{"formula": "copper(100)/single-layer zirconium diselenide", "xc": "ML-r2SCAN+rVV10", "unrelaxed work of adhesion [J m⁻²]": 1.08}
{"formula": "nickel monoaluminide (110)/single-layer bismuth telluride", "xc": "ML-r2SCAN+rVV10", "unrelaxed work of adhesion [J m⁻²]": 1.00}
{"formula": "lead(110)/single-layer WSi2N4", "xc": "ML-r2SCAN+rVV10", "unrelaxed work of adhesion [J m⁻²]": 0.29}
{"formula": "indium(001)/single-layer bismuth oxyiodide", "xc": "ML-r2SCAN+rVV10", "unrelaxed work of adhesion [J m⁻²]": 0.30}